Neural-network predictions for real and hypothetical materials (not first-principles results)

ML-r²SCAN+rVV10 predicts that non-crystalline 83.7SiO2·16.3K2O (remark: a learned potential made the glass) has a bond length averaged over all bonds of 2.121 Å.
ML-r²SCAN predicts that a-Fe44Al24W18Co14 (remark: a learned potential made the glass) has a bond length averaged over all bonds of 2.648 Å.
ML-r²SCAN+rVV10 predicts that non-crystalline Ga35Sb22Se38S5 (remark: a learned potential made the glass) has a bond length averaged over all bonds of 2.547 Å.
ML-r²SCAN+rVV10 gives non-crystalline 37TiO2·37GeO2·26SiO2 (remark: a learned potential made the glass) a bond length averaged over all bonds of 1.762 Å.